A fitted model's guesses (not first-principles results)

(10-1) InGa8Al7As8P8 surface in P1 | ML-DFT-r2SCAN | ionization energy: 5.51 eV
Na2Sr2Te3 in P4_32_12 | ML-DFT-r2SCAN | mean lattice thermal conductivity with one isotope of each element at 300 K by the Boltzmann equation in r2SCAN: 1.52 W/(m K)
Rb4Ag33Cl2 in P-3 | ML-r2SCAN+rVV10 | formation energy: -0.12 eV per atom
RaCu3O4 in Cmmm | ML-DFT-HSE06 | predicted band gap: 2.55 eV